formula, space group, theory, mean electron mass [m_e]
triclinic ZnSnGe₂Br₈, P1̄, ML-r²SCAN+U+rVV10, 0.7
tetragonal Ba₂ZrS₄, I4/mmm, ML-r²SCAN+rVV10, 0.27